These calculated values have been blurred a little, so none is exact.

The approximate r2SCAN+rVV10 result for the W_sep of Pnma NiSi(011) on P-3m1 ZrSe2(0001) (remark: this method failed a lab check: work of separation) is about 0.67 J m-2.
Going by approximate DFT (r2SCAN), the E_seg (relative to bulk GaN) for Fe in place of Ga or In at the interface of In0.25Ga0.75N on GaN(0001) (2.85×10¹⁴ per cm²) (remark: a nearly equal site gives another shift) should be -0.10 eV.
The table lists the approximate DFT (r2SCAN) energy with respect to the main interfacial site when replacing Si in the silicon interior for Te in place of Ge or Si at the interface of Si0.5Ge0.5 on Si(001) (1.69×10¹⁴ per cm²) (remark: the alloy is an ordered stand-in) as 0.1 eV.
For Al on Zn's site next to Si on Zn's site in wurtzite ZnO (P63mc), the binding energy of the complex (neutral defects, positive means attraction) at the approximate hybrid DFT (HSE06) level of theory is about -1.57 eV.
Result for Si on Y's site next to Si on Y's site in cubic Y2O3 (Ia-3), approximate hybrid DFT (HSE06) level, binding energy of the complex (Si_Y⁺¹ + Si_Y⁺² → (Si_Y-Si_Y)⁺³, positive means attraction): about 0.31 eV.
[approximate hybrid DFT (HSE06)] The binding energy of the complex (neutral defects, positive means attraction) for Se on S's site next to a vacancy of S in 2H-MoS2 (P63/mmc) is 0.2 eV.
In the approximate DFT (r2SCAN) description of the Mn-for-Ga or Mn-for-In substitution at the heterointerface of In₀.₅Ga₀.₅As on (001)-oriented InP (impurity sheet density 1.43×10¹⁴ cm⁻²), the energy at the In site in the seventh atomic layer of InP relative to the main interface site is 0.1 eV.
The predicted transfer energy from bulk Si to bulk GaP for Na as an interstitial at the interface of GaP on Si(001) (1.69×10¹⁴ per cm²), using approximate hybrid DFT (HSE06), is about 0.16 eV.
